{"compound": "C2221 BaNb2O6(010) on R-3c Ga2O3(0001)", "method": "ML-r2SCAN+rVV10", "remark": "this method failed a lab check", "work of separation [J/m2]": 1.4}